At the ML-r2SCAN+U shifted to the HSE06 gap level, NiCr₃(SeN₄)₆ [P6̄m2] shows a Δn(λ → ∞) of 0.40.
According to ML-r2SCAN shifted to the HSE06 gap, Sr₂₄CeHf₅O₃₆ [P2₁/m] has a Δn(λ → ∞) of 0.0124.
According to ML-r2SCAN shifted to the HSE06 gap, KNF6 [R-3m] has a Δn(λ → ∞) of 0.0097.
According to ML-r2SCAN shifted to the HSE06 gap, NaCl [Cmcm] has a Δn(λ → ∞) of 0.0049.